Estimated by a model fitted to DFT

Formula & Theory & Remark & Result \\
\hline
W(110) (Im-3m)/InBr(010) (Cmcm) interface & surrogate r2SCAN+rVV10 & this method failed a lab check: work of separation & work of interfacial separation 1 J/m^2 \\
KPrO2(0001) (R-3m)/Ag2BaGeS4(110) (I-42m) interface & surrogate r2SCAN+rVV10 & - & work of interfacial separation 0.7 J/m^2 \\
P4/nmm PaAs2(001) on Pnma ZrPtGe(001) & surrogate r2SCAN+rVV10 & - & work of interfacial separation 2.1 J/m^2 \\
Fm-3m YH2(111) on Fm-3m Al(111) & surrogate r2SCAN+rVV10 & - & work of interfacial separation 1.5 J/m^2 \\
Ti6Ge5(011) (Ibam)/LaSeF(10-10) (P63/mmc) interface & surrogate r2SCAN+rVV10 & this method failed a lab check: work of separation & work of interfacial separation 0.9 J/m^2 \\
Pd4Se(100) (P-421c)/Al(110) (Fm-3m) interface & surrogate r2SCAN+rVV10 & - & work of interfacial separation 4.5 J/m^2 \\
Sc3InN(100) (Pm-3m)/Si(100) (Fd-3m) interface & surrogate r2SCAN+rVV10 & this method failed a lab check: work of separation & work of interfacial separation 2.5 J/m^2 \\
P63/mmc NiSb(10-11) on I-4 Cu2ZnGeTe4(001) & surrogate r2SCAN+rVV10 & this method failed a lab check: work of separation & work of interfacial separation 1.7 J/m^2 \\
Cr3C(010) (Pnma)/ZnO(10-10) (P63mc) interface & surrogate r2SCAN+rVV10 & this method failed a lab check: work of separation & work of interfacial separation 2.9 J/m^2 \\
ZrTe5(010) (Cmcm)/Al(110) (Fm-3m) interface & surrogate r2SCAN+rVV10 & - & work of interfacial separation 0.5 J/m^2 \\
Hf3AlN(001) (Cmcm)/LaH2(110) (Fm-3m) interface & surrogate r2SCAN+rVV10 & - & work of interfacial separation 1.9 J/m^2 \\
RuO2(100) (P42/mnm)/TaNi2(110) (I4/mmm) interface & surrogate r2SCAN+rVV10 & - & work of interfacial separation 4 J/m^2 \\
TaN(100) (Fm-3m)/ZrIr3(100) (Pm-3m) interface & surrogate r2SCAN+rVV10 & - & work of interfacial separation 4.5 J/m^2 \\
NbTe2(20-1) (C2/m)/Nb(100) (Im-3m) interface & surrogate r2SCAN+rVV10 & - & work of interfacial separation 2.5 J/m^2 \\
TmIn3(100) (Pm-3m)/Ni(111) (Fm-3m) interface & surrogate r2SCAN+rVV10 & - & work of interfacial separation 3.1 J/m^2 \\
Pd(001)/CrB-structured NbB(010) interface & surrogate r2SCAN+rVV10 & this method has passed no lab check, and failed one on pairs that react & work of separation (WoS) 4.9 J/m^2 \\
ZrSi(001) (Cmcm)/HfTe2(0001) (P-3m1) interface & surrogate r2SCAN+rVV10 & - & work of interfacial separation 0.9 J/m^2 \\
CaZrO3(010) (Pnma)/ZnGa2Se4(100) (I-4) interface & surrogate r2SCAN+rVV10 & - & work of interfacial separation 0.5 J/m^2 \\
BaMoO4(001) (I41/a)/ZnIn2Se4(100) (I-4) interface & surrogate r2SCAN+rVV10 & - & work of interfacial separation 0.2 J/m^2 \\
Ru2B3(10-12) (P63/mmc)/PrCd(100) (Pm-3m) interface & surrogate r2SCAN+rVV10 & - & work of interfacial separation 3.6 J/m^2 \\
P42/mnm CoF2(100) on Cmce P(010) & surrogate r2SCAN+rVV10 & - & work of interfacial separation 0.3 J/m^2 \\
Cr(110) (Im-3m)/YB6(110) (Pm-3m) interface & surrogate r2SCAN+rVV10 & - & work of interfacial separation 3.6 J/m^2 \\
P63/mmc AlTi4N3(0001) on P4/mbm RbAlF4(100) & surrogate r2SCAN+rVV10 & this method failed a lab check: work of separation & work of interfacial separation 0.7 J/m^2 \\
Ce(001)/zircon-structured HfSiO4(100) interface & surrogate r2SCAN+rVV10 & this method failed a lab check: a work of adhesion's change between two substrates & work of separation (WoS) 1.5 J/m^2 \\